# Approximate values from a learned model for possibly hypothetical materials (not first-principles results)

When a H_i center in Hf1 O4 Zr1 in Cmmm (in the growth that favours it most) is calculated with ML-r²SCAN with HSE06 band edges (remark: further charges may be stable), the E_form (EF at midgap) is 0.69 eV.

When CsLi2AsS4 in I-42m is calculated with ML-r²SCAN, the ε_elec from r2SCAN is 3.87.

We ran ML-r²SCAN+D3 on glassy Se-Ge-Si (22 at.% Ge and 9 at.% Si, balance Se) (remark: a learned potential made the glass) and found that its formation energy is -0.22 eV atom⁻¹.

We ran ML-r²SCAN on amorphous SiO2/HfO2 with an oxide layer of 75% Tc and 25% Te (remark: a learned potential made the glass; this method failed a lab check; the HfO2 is largely crystalline) and found that its ΔVth is -0.337 V.